Calculated results with some random noise added

Compound & Symmetry & Case & Functional & Remark & Result \\
\hline
HfO2 & Pca2_1 & Sr–Sc defect pair (Sr_Hf–Sc_Hf) & approximate HSE06 & - & (3-/-) defect level above the top of the valence band 1.7 eV \\
GaN & P63mc & Sb migration by the interstitial mechanism, wurtzite, charge +3 & approximate r2SCAN & In r2SCAN another form that isn't compact lies up to 0.1 eV below the one that the barrier counts from & migration barrier in the (0 0 1) plane 1.72 eV \\
α-quartz SiO2 & P3_221 & Sn–B defect pair (Sn_Si–B_Si) & approximate HSE06 & - & pair binding energy (energy cost of separating the pair) for neutral pair from neutral constituents 0.47 eV \\
Si & - & substitutional Pd atom (Pd_Si) & approximate HSE06 & - & (0/+) defect level above the top of the valence band 0.58 eV \\
3C-SiC & F-43m & vacancy-assisted diffusion of substitutional Se on Si sites, singly positive, unpaired electrons: 1 & approximate r2SCAN & - & migration barrier for 3D diffusion 5.92 eV \\
HfZrO4 & Pc & Al on Hf's site next to Al on Zr's site, an ordered alloy & approximate HSE06 & - & pair binding energy (energy cost of separating the pair) for EF at midgap 0.03 eV \\
α-Al2O3 & R-3c & C on Al's site next to N on O's site & approximate HSE06 & C_Al–N_O(-4) has rearranged away from the named sites; C_Al–N_O(-4) may not be converged; the host may rearrange around C_Al–N_O(-4) & (4-/3-) defect level above the top of the valence band 7.57 eV \\
AlN & - & Sc atom occupying an Al lattice site (Sc_Al) & approximate HSE06 & at or just beyond a band edge in HSE06 & (-/0) defect level below the bottom of the conduction band -0.08 eV \\